Estimated by a model fitted to DFT

Co (111) [Fm-3m]/SnF₃ (100) [Fm-3m]
functional: ML-estimated r2SCAN+rVV10
remark: this method failed a lab check: work of separation
ideal work of separation (W_sep): 0.5 J/m2

CuSe₂ (001) [Pnnm]/Ag₃Sn (100) [Pmmn]
functional: ML-estimated r2SCAN+rVV10
ideal work of separation (W_sep): 1.1 J/m2

NiB (110) [Cmcm]/CaMg₂Sb₂ (0001) [P-3m1]
functional: ML-estimated r2SCAN+rVV10
remark: this method failed a lab check: work of separation
ideal work of separation (W_sep): 2.1 J/m2

Cmme Pb2OClF(010) on I4/m Ba2CaWO6(110)
functional: ML-estimated r2SCAN+rVV10
ideal work of separation (W_sep): 0.4 J/m2

NiS (11-20) [R3m]/InTe (111) [Fm-3m]
functional: ML-estimated r2SCAN+rVV10
ideal work of separation (W_sep): 1.1 J/m2

FeNi₃ (110) [Pm-3m]/CuAl (11-2) [C2/m]
functional: ML-estimated r2SCAN+rVV10
ideal work of separation (W_sep): 4.1 J/m2

BP (110) [F-43m]/Tl₂O (0001) [R-3m]
functional: ML-estimated r2SCAN+rVV10
ideal work of separation (W_sep): 0.4 J/m2

MnAs (10-10) [P6₃/mmc]/ZrB₂ (10-11) [P6/mmm]
functional: ML-estimated r2SCAN+rVV10
ideal work of separation (W_sep): 2.1 J/m2